Task: estimate the ML-r2SCAN+rVV10 with HSE06 band edges result for monolayer ZrS2 on ZrSiTe (remark: this method failed a lab check).
Answer: electron barrier 0.3 eV

Task: estimate the ML-r2SCAN+rVV10 with HSE06 band edges result for monolayer SnS$_{2}$ in contact with Co(0001) (remark: this method failed a lab check).
Answer: electron barrier 0.4 eV

Q: What does ML-r2SCAN+rVV10 with HSE06 band edges give for monolayer SnSe$_{2}$ in contact with Bi(0001) (remark: this method failed a lab check)?
A: The electron barrier is 0.1 eV.

Task: estimate the ML-r2SCAN+rVV10 with HSE06 band edges result for monolayer BiOCl in contact with Tl(0001) (remark: this method failed a lab check).
Answer: electron barrier -0.4 eV

Task: estimate the ML-r2SCAN+rVV10 with HSE06 band edges result for monolayer PtSe$_{2}$ in contact with Hf(0001) (remark: this method failed a lab check).
Answer: electron barrier 1.3 eV

Task: estimate the ML-r2SCAN+rVV10 with HSE06 band edges result for monolayer WSSe (S side down) in contact with Hf(0001) (remark: this method failed a lab check).
Answer: electron barrier 0.8 eV

Q: What does ML-r2SCAN+rVV10 with HSE06 band edges give for monolayer PtTe2 on Re(10-10) (remark: this method failed a lab check)?
A: The electron barrier is 1.1 eV.

Q: What does ML-r2SCAN+rVV10 with HSE06 band edges give for monolayer WSi$_{2}$N$_{4}$ in contact with ZrSiTe (remark: this method failed a lab check)?
A: The electron barrier is 1.9 eV.

Task: estimate the ML-r2SCAN+rVV10 with HSE06 band edges result for monolayer GaSe in contact with Nb(110) (remark: this method failed a lab check).
Answer: electron barrier 1.5 eV

Task: estimate the ML-r2SCAN+rVV10 with HSE06 band edges result for monolayer Sb$_{2}$Te$_{3}$ in contact with Mg(10-10) (remark: this method failed a lab check).
Answer: electron barrier -0.4 eV

Q: What does ML-r2SCAN+rVV10 with HSE06 band edges give for monolayer MoSSe (Se side down) in contact with Hf(10-10) (remark: this method failed a lab check)?
A: The electron barrier is 0.9 eV.

Q: What does ML-r2SCAN+rVV10 with HSE06 band edges give for monolayer BiOBr in contact with NiSi$_{2}$(111) (remark: this method failed a lab check)?
A: The electron barrier is -0.2 eV.

Q: What does ML-r2SCAN+rVV10 with HSE06 band edges give for monolayer SnS on TiN(110) (remark: this method failed a lab check)?
A: The electron barrier is 1.1 eV.

Q: What does ML-r2SCAN+rVV10 with HSE06 band edges give for monolayer h-BN in contact with TiN(110) (remark: this method failed a lab check)?
A: The electron barrier is 1.4 eV.

Task: estimate the ML-r2SCAN+rVV10 with HSE06 band edges result for monolayer HfSe$_{2}$ in contact with Tl(10-10) (remark: this method failed a lab check).
Answer: electron barrier 0.2 eV

Q: What does ML-r2SCAN+rVV10 with HSE06 band edges give for monolayer GeS in contact with Ti$_{2}$CCl$_{2}$ (remark: this method failed a lab check)?
A: The electron barrier is 1.6 eV.

Task: estimate the ML-r2SCAN+rVV10 with HSE06 band edges result for monolayer WSSe (S side down) in contact with PdBi$_{2}$ (remark: this method failed a lab check).
Answer: electron barrier 0.3 eV

Task: estimate the ML-r2SCAN+rVV10 with HSE06 band edges result for monolayer WSSe (Se side down) in contact with AuIn$_{2}$(111) (remark: this method failed a lab check).
Answer: electron barrier 0.9 eV

Task: estimate the ML-r2SCAN+rVV10 with HSE06 band edges result for monolayer WSi2N4 on NiTe2 (remark: this method failed a lab check).
Answer: electron barrier 1.6 eV

Task: estimate the ML-r2SCAN+rVV10 with HSE06 band edges result for monolayer MoSe2 on 1T-TaS2 (remark: this method failed a lab check).
Answer: electron barrier 1.3 eV

Task: estimate the ML-r2SCAN+rVV10 with HSE06 band edges result for monolayer HfS2 on Au(111) (remark: this method failed a lab check).
Answer: electron barrier 0.3 eV

Q: What does ML-r2SCAN+rVV10 with HSE06 band edges give for monolayer h-BN on TiTe2 (remark: this method failed a lab check)?
A: The electron barrier is 3.8 eV.

Q: What does ML-r2SCAN+rVV10 with HSE06 band edges give for monolayer antimonene in contact with MoSi$_{2}$(110) (remark: this method failed a lab check)?
A: The electron barrier is 0.7 eV.

Task: estimate the ML-r2SCAN+rVV10 with HSE06 band edges result for monolayer ZrSe$_{2}$ in contact with AuIn$_{2}$(111) (remark: this method failed a lab check).
Answer: electron barrier 0.2 eV